Calculated results with some random noise added

α-quartz SiO₂ (P3₂21), Na-C pair (Naᵢ–C_O) / approximate HSE06 / binding energy E_b for C_O⁻² + Naᵢ⁺¹ -> (C_O-Naᵢ)⁻¹ (> 0 is attractive) 3.25 eV
zinc-blende GaAs (F-43m), Sn on Ga's site next to Te on As's site / approximate HSE06 / binding energy E_b for Sn_Ga⁺¹ + Te_As⁺¹ + 2 e⁻ -> (Sn_Ga-Te_As)⁰ (> 0 is attractive) -0.44 eV